# Predictions of a model fitted to DFT for known or invented materials (not first-principles results)

When CoPTe in P213 is calculated with ML-r²SCAN, the electronic permittivity by r2SCAN is 22.5.

We ran ML-r2SCAN, quasi-harmonic to first order on SnAuPr in P63/mmc and found that its mean linear thermal expansion at 300 K by r2SCAN is 12.7 10⁻⁶/K.

When the (0001) surface of Zn2ThO4 in R-3m is calculated with ML-r²SCAN, the ionization energy is 6.10 eV.

We ran ML-r²SCAN on Mg8In2P in C2/m and found that its formation energy is -0.15 eV/atom.